Y₂Pd₄NiP₃ (space group #115) by ML-DFT-r2SCAN -> interband ε_2 at 0.5 eV 62
NbCl2Sc (space group P4/mmm) by ML-DFT-r2SCAN -> interband ε_2 at 0.5 eV 7.9
CaSc₅Fe₆ (space group #71) by ML-DFT-r2SCAN -> interband ε_2 at 0.5 eV 55
Hf5Sc6Mn9B10 (space group Pmm2) by ML-DFT-r2SCAN -> interband ε_2 at 0.5 eV 45.2
Sc₆Mg₅Ag (space group #65) by ML-DFT-r2SCAN -> interband ε_2 at 0.5 eV 42.7
Mn₆Al₄Ga₅Fe₆Pd₉ (space group #162) by ML-DFT-r2SCAN -> interband ε_2 at 0.5 eV 67
CrZn₆ (space group #225) by ML-DFT-r2SCAN -> interband ε_2 at 0.5 eV 47
Co₅RuZn₂ (space group #65) by ML-DFT-r2SCAN -> interband ε_2 at 0.5 eV 85
Zr₂Ta₁₅Ga₉Sn₃Pt₄ (space group #166) by ML-DFT-r2SCAN -> interband ε_2 at 0.5 eV 60
Nb4Ru5Si (space group P4/mmm) by ML-DFT-r2SCAN -> interband ε_2 at 0.5 eV 74
Y₃Ga₄Ge₂ (space group #12) by ML-DFT-r2SCAN -> interband ε_2 at 0.5 eV 11.2
LaGaSn₂ (space group #139) by ML-DFT-r2SCAN -> interband ε_2 at 0.5 eV 69
SrCaFe₂Ni₂P₄ (space group #119) by ML-DFT-r2SCAN -> interband ε_2 at 0.5 eV 38.2
Ba₃LaPt₈ (space group #139) by ML-DFT-r2SCAN -> interband ε_2 at 0.5 eV 24.8
NbGa₄Rh₂W (space group #131) by ML-DFT-r2SCAN -> interband ε_2 at 0.5 eV 48
ScTiAl₆ (space group #123) by ML-DFT-r2SCAN -> interband ε_2 at 0.5 eV 39.9
NiCu₂Rh₂ (space group #65) by ML-DFT-r2SCAN -> interband ε_2 at 0.5 eV 127
Ca₄Au₃As (space group #139) by ML-DFT-r2SCAN -> interband ε_2 at 0.5 eV 26.1
PdY₄Au₄ (space group #139) by ML-DFT-r2SCAN -> interband ε_2 at 0.5 eV 62
NaCa₃Sn₁₆Ir₄ (space group #11) by ML-DFT-r2SCAN -> interband ε_2 at 0.5 eV 69
NiLaZn₂ (space group #225) by ML-DFT-r2SCAN -> interband ε_2 at 0.5 eV 55
Au₁₂Ni₃Sn (space group #123) by ML-DFT-r2SCAN -> interband ε_2 at 0.5 eV 96
ZrRu2Ga2 (space group I4/mmm) by ML-DFT-r2SCAN -> interband ε_2 at 0.5 eV 47
Ca4HSi3 (space group Pmm2) by ML-DFT-r2SCAN -> interband ε_2 at 0.5 eV 7.2